Approximate values: calculated results with some random noise added.

Approximate DFT (r2SCAN) predicts the energy of segregation from the silicon interior to the interface for Bi in place of Ge or Si at the interface of Si0.75Ge0.25 on Si(001) (0.84×10¹⁴ per cm²) (remark: the alloy is an ordered stand-in) to be about -0.02 eV.
Within the approximate DFT (r2SCAN) approximation, the interface segregation energy with respect to a bulk-like site in Si0.5Ge0.5 for Te substituting for Ge or Si at the interface between Si0.5Ge0.5 and the Ge(001) substrate (1.55×10¹⁴ atoms/cm²) (remark: the alloy is an ordered stand-in) takes the value about 0.04 eV.
Next is S_Ge or S_Si at the Si0.75Ge0.25/Si(110) interface (1.19×10¹⁴ atoms/cm²) (remark: the alloy is an ordered stand-in), where approximate DFT (r2SCAN) puts the energy of segregation from the silicon interior to the interface at -0.14 eV.
For reference, the approximate DFT (r2SCAN) interface segregation energy with respect to a bulk-like site in GaN for Be substituting for Ga or In at the In0.25Ga0.75N/GaN(0001) interface (0.95×10¹⁴ atoms/cm²) is about -0.2 eV.
Approximate DFT (r2SCAN) puts the energy of segregation from the silicon interior to the interface for Ge on (111) Si with C substitution for either Ge or Si at the interface (0.65×10¹⁴ atoms/cm²) at -0.07 eV.
The interface segregation energy with respect to a bulk-like site in GaP for interstitial hydrogen at the interface of GaP grown on (001)-oriented silicon (1.69×10¹⁴ atoms/cm²), according to approximate DFT (r2SCAN), is -0.45 eV.
For Sn_Ge or Sn_Si at the Si0.5Ge0.5/Si(001) interface (1.69×10¹⁴ atoms/cm²) (remark: the alloy is an ordered stand-in), the interface segregation energy with respect to a bulk-like site in Si0.5Ge0.5 at the approximate DFT (r2SCAN) level of theory is about 0.01 eV.
[approximate DFT (r2SCAN)] The energy of segregation from the silicon interior to the interface for Ge on (111) Si with Be substitution for either Ge or Si at the interface (1.95×10¹⁴ atoms/cm²) is -1.23 eV.
